Values estimated by a neural network for real and hypothetical materials:

| formula | functional | remark | estimated gap with tail states [eV] |
|---|---|---|---|
| amorphous 63.9SiO2–12.9Ta2O5–11.6Y2O3–11.6Al2O3 (mol%) | ML-HSE | a learned potential made the glass | 5.24 |